| compound | space group | system | method | diffusion barrier [eV] |
|---|---|---|---|---|
| Ca2LaTl3AuF17 | Pmm2 | Ca migration by the vacancy mechanism, charge: 2, path: the easiest | ML-HSE06 on a learned potential's paths | 1.67 |
| hexagonal V₂GaC | P6₃/mmc | Ga interstitial migration, path: the easiest | ML-r²SCAN on a learned potential's paths | 0.12 |
| monoclinic BeC₂ | C2/c | Be vacancy (V(Be)) diffusion, ion charge: 2, path: the easiest | ML-HSE06 on a learned potential's paths | 1.29 |
| tetragonal GeAs₂ | P-42₁m | As interstitial migration, ion charge: 2, path: the easiest | ML-r²SCAN+rVV10 on a learned potential's paths | 0.39 |
| cubic Ta₃V₃N | Fd-3m | N vacancy (v(N)) diffusion, path: the easiest | ML-r²SCAN on a learned potential's paths | 3.34 |
| rhombohedral Ca₃ErRhO₆ | R-3c | Ca interstitial migration, ion charge: 2, path: the easiest | ML-r²SCAN on a learned potential's paths | 0.31 |
| tetragonal ZnP₂N₄ | I-42d | N vacancy (V(N)) diffusion, ion charge: -3, path: the easiest | ML-r²SCAN on a learned potential's paths | 1.85 |
| orthorhombic Al₂TaO₅ | Pnnm | Al vacancy (V(Al)) diffusion, ion charge: 2, path: the easiest | ML-HSE06 on a learned potential's paths | 1.68 |
| monoclinic Be₁₅FeS₁₆ | Cm | Fe vacancy (V(Fe)) diffusion, ion charge: 3, path: the easiest | ML-r²SCAN+rVV10 on a learned potential's paths | 1.40 |
| tetragonal CaCeP₂ | I4₁/amd | Ca interstitial migration, ion charge: 2, path: the easiest | ML-r²SCAN on a learned potential's paths | 0.58 |
| tetragonal NdIn₅Ga₂Sn₉Sb₁₂ | P-4m2 | Nd vacancy (V(Nd)) diffusion, path: the easiest | ML-r²SCAN on a learned potential's paths | 2.89 |
| tetragonal BaCu₂O₂ | I4₁/amd | Cu interstitial migration, ion charge: 1, path: the easiest | ML-HSE06 on a learned potential's paths | 0.13 |
| LaCoTeO6 | P312 | La migration by the vacancy mechanism, charge: 3, path: the easiest | ML-HSE06 on a learned potential's paths | 2.57 |
| cubic K₂Sr₄Si₂O₉ | Fm-3m | Sr vacancy (V(Sr)) diffusion, ion charge: 2, path: the easiest | ML-HSE06 on a learned potential's paths | 1.30 |
| cubic TaIr₃ | Pm-3m | Ir interstitial migration, path: the easiest | ML-r²SCAN on a learned potential's paths | 1.07 |
| orthorhombic CaMg₃O₄ | Imm2 | Mg vacancy (V(Mg)) diffusion, ion charge: 2, path: the easiest | ML-HSE06 on a learned potential's paths | 1.12 |
| cubic BaO | Fm-3m | Ba interstitial migration, ion charge: 2, path: the easiest | ML-r²SCAN+rVV10 on a learned potential's paths | 0.25 |
| orthorhombic CsBeCrS₃ | Cmcm | Be interstitial migration, ion charge: 1, path: the easiest | ML-r²SCAN+rVV10 on a learned potential's paths | 0.75 |
| Ba3Ir2O7 | Cmcm | Ba migration by the interstitial mechanism, charge: 2, path: the easiest | ML-r²SCAN on a learned potential's paths | 1.35 |
| orthorhombic Sc₂SnO₄ | Pca2₁ | Sc vacancy (V(Sc)) diffusion, ion charge: 2, path: the easiest | ML-r²SCAN+rVV10 on a learned potential's paths | 1.73 |
| monoclinic CuTa₂O₆ | P2₁/m | Cu vacancy (V(Cu)) diffusion, ion charge: 2, path: the easiest | ML-r²SCAN on a learned potential's paths | 1.49 |
| hexagonal Ni₂GaTe₂ | P6₃/mmc | Ni interstitial migration, path: the easiest | ML-r²SCAN+rVV10 on a learned potential's paths | 1.12 |
| rhombohedral Sr₃Ga₃Ge₁₃ | R32 | Ge vacancy (V(Ge)) diffusion, path: the easiest | ML-r²SCAN on a learned potential's paths | 0.54 |
| monoclinic Cs₂HfW₃O₁₂ | C2 | Hf interstitial migration, ion charge: 3, path: the easiest | ML-r²SCAN+rVV10 on a learned potential's paths | 1.87 |